Surrogate-model predictions

Crystal & Method & Remark & Interface separation energy [J/m2] \\
\hline
NbN(10$\bar{1}$0) [P$\bar{6}$m2]/Co$_2$MnAl(100) [Fm$\bar{3}$m] stack & surrogate r²SCAN+rVV10 & - & 4.04 \\
Nb(111) [Im$\bar{3}$m]/CaI$_2$(0001) [P$\bar{3}$m1] stack & surrogate r²SCAN+rVV10 & this method failed a lab check: work of separation & 0.66 \\